{"formula": "NbVO4", "sg": "C2/m", "xc": "ML-r²SCAN+U and HSE06", "high-frequency dielectric constant": 4.54}